Rough figures, taken from calculations and perturbed at random

alpha-Al2O3 in R-3c, No. 167, carbon-for-aluminum substitution complexed with an yttrium-for-aluminum substitution by approximate HSE (remark: C_Al–Y_Al(-5) can rearrange into a lower defect; C_Al–Y_Al(-5) has rearranged away from the named sites; the host may rearrange around C_Al–Y_Al(-5); C_Al–Y_Al(-5) may not be converged; the host may rearrange around C_Al(-3)) -> binding energy Eb for C_{Al}^-3 + Y_{Al}^0 + 2 e⁻ → (C_{Al}–Y_{Al})^-5 (positive if bound) 4.08 eV
4H-SiC, gallium-for-silicon substitution complexed with a vanadium-for-silicon substitution by approximate HSE -> binding energy Eb for Ga_{Si}^-1 + vanadium_{Si}^0 → (Ga_{Si}–vanadium_{Si})^-1 (positive if bound) 0.21 eV
GeO2 in P4_2/mnm, No. 136, interstitial cobalt diffusion, rutile, doubly positive, unpaired electrons: 1 by approximate r²SCAN (remark: By the program's test, r2SCAN's top is a crossing of two electronic states, and not a smooth saddle; If the spin changes on the way, to 3 unpaired electrons, the barrier in r2SCAN could be as low as 0.66 eV; If the spin changes on the way, to 3 unpaired electrons, the barrier in HSE06 could be as low as 0.41 eV) -> migration energy (Em) parallel to [0 0 1] 1.17 eV
ferroelectric orthorhombic HfO2, fluorine-for-oxygen substitution complexed with a silicon-for-hafnium substitution by approximate HSE (remark: some electrons of F_O–Si_Hf(-2) may be the host's own) -> double acceptor level (−1/−2) above Ev 4.57 eV
diamond cubic Si in Fd-3m, No. 227, hydrogen at an interstitial site complexed with oxygen at an interstitial site by approximate HSE -> transition level (+1/−1) above Ev 1.24 eV
zirconium oxide (ZrO2) in P2_1/c, No. 14, interstitial sulfur diffusion, monoclinic, doubly positive by approximate HSE -> migration energy for two-dimensional diffusion in the (1 0 0) plane 2.08 eV
2H-AlN, sulfur-for-nitrogen substitution complexed with a nitrogen-site vacancy by approximate HSE -> triple donor level (+3/+2) above Ev 0.16 eV